La4ZnRu [F-43m]; ML-DFT (r2SCAN); bulk over shear modulus 3.39